Estimates for ideal, clean interfaces

tetragonal CoSn$_{2}$ (110)/face-centered cubic Au (110); ML-r²SCAN+rVV10; interfacial work of separation 2.11 J m-2
face-centered cubic Pd (111)/orthorhombic KO (111); ML-r²SCAN+rVV10 (remark: this method failed a lab check: work of separation); interfacial work of separation 0.65 J m-2
orthorhombic FeAl$_{3}$Si$_{2}$ (001)/orthorhombic PtGe$_{2}$ (110); ML-r²SCAN+rVV10; interfacial work of separation 2.4 J m-2
face-centered cubic Pt (111)/orthorhombic YGe (001); ML-r²SCAN+rVV10; interfacial work of separation 3.68 J m-2
CrSi2-type TaGe$_{2}$ (0001)/chalcopyrite CuBS$_{2}$ (103); ML-r²SCAN+rVV10 (remark: this method failed a lab check: work of separation); interfacial work of separation 1.37 J m-2
P-3m1 TiTe2(0001) on P63/mmc BN(0001); ML-r²SCAN+rVV10 (remark: this method failed a lab check: work of separation); interfacial work of separation 0.33 J m-2
hexagonal Nb$_{2}$GaC (10$\bar{1}$0)/cubic Ba$_{3}$SnO (110); ML-r²SCAN+rVV10; interfacial work of separation 1.01 J m-2
hexagonal YSi$_{2}$ (11$\bar{2}$0)/B2 HoHg (110); ML-r²SCAN+rVV10; interfacial work of separation 1.88 J m-2
orthorhombic Ru$_{4}$Si$_{3}$ (001)/orthorhombic Ag$_{3}$Sn (100); ML-r²SCAN+rVV10; interfacial work of separation 2.43 J m-2
I4/mmm NbPd3(001) on F-43m LuNiSb(100); ML-r²SCAN+rVV10 (remark: this method failed a lab check: work of separation); interfacial work of separation 3.19 J m-2
Pm-3m TbHg(110) on R-3m KPrS2(10-14); ML-r²SCAN+rVV10 (remark: this method failed a lab check: work of separation); interfacial work of separation 0.98 J m-2
cubic HfC (100)/tetragonal NbRu (110); ML-r²SCAN+rVV10; interfacial work of separation 3.83 J m-2
cubic TiW (111) [bcc (111)]/trigonal CaCd$_{2}$Sb$_{2}$ (0001); ML-r²SCAN+rVV10 (remark: this method failed a lab check: work of separation); interfacial work of separation 2.61 J m-2
sulvanite-type Cu$_{3}$TaTe$_{4}$ (100)/cubic ZnTe (100); ML-r²SCAN+rVV10; interfacial work of separation 0.72 J m-2
3C-Ag (110)/L12 ScRh$_{3}$ (110); ML-r²SCAN+rVV10; interfacial work of separation 3.54 J m-2
hexagonal AuSn (0001)/hexagonal CdSe (0001)A; ML-r²SCAN+rVV10 (remark: this method failed a lab check: work of separation); interfacial work of separation 1.1 J m-2
I41/amd ThSiO4(110) on R-3m RbErS2(10-11); ML-r²SCAN+rVV10; interfacial work of separation 0.56 J m-2
orthorhombic CaTi$_{2}$O$_{4}$ (001)/rhombohedral RbHoS$_{2}$ (10$\bar{1}$4); ML-r²SCAN+rVV10 (remark: this method failed a lab check: work of separation); interfacial work of separation 1.07 J m-2
tetragonal Nb$_{3}$B$_{2}$ (111)/orthorhombic Ni$_{2}$Si (101); ML-r²SCAN+rVV10; interfacial work of separation 4.52 J m-2
I-42d CuInSe2(101) on R-3m Bi2Se3(0001); ML-r²SCAN+rVV10; interfacial work of separation 0.22 J m-2
orthorhombic ZrSi (010)/t-ZrO$_{2}$ (001); ML-r²SCAN+rVV10 (remark: this method failed a lab check: work of separation); interfacial work of separation 1.66 J m-2
Cmcm TaB(010) on R-3m Ca2PI(0001); ML-r²SCAN+rVV10 (remark: this method failed a lab check: work of separation); interfacial work of separation 0.69 J m-2
delafossite PtCoO$_{2}$ (01$\bar{1}$2)/body-centered cubic Mo (110); ML-r²SCAN+rVV10; interfacial work of separation 4.01 J m-2
Cd (0001) in contact with β-NaFeO2-type LiGaO$_{2}$ (010); ML-r²SCAN+rVV10 (remark: this method failed a lab check: a work of adhesion's change between two substrates); interfacial work of separation 0.66 J m-2